Estimates, from a fitted model

# ML-estimated band gap [eV]
Li2GePd0.03Pb0.97S4 | 2.2
Sr0.18Zn0.82As2 | 1.0
Dy0.16B1.84Se3 | 2.1
Be0.7Zn0.3Se | 3.9
Ga2 O17 Rb2 Te4 V2 | 3.0
Sr3Ca2Zn7P8 | 1.5
LiIn0.31Ga0.69Te2 | 1.8
B1 Cl2 K1 Ni2 O3 | 3.7
Ni0.33Cu0.67Al2O4 | 2.7
Al1 Ga1 Se3 (Cc) | 2.6
I2Sr6BrF3 | 1.9
Ge0.25SeSn0.75 | 0.9
Li1 Sb1 Se4 Tl2 | 1.0
As1 Ir1 S1 | 1.6
Al4 Pb3 S12 Sr8 Te8 | 1.8
Eu2 Mn1 O1 Se6 Si2 | 2.2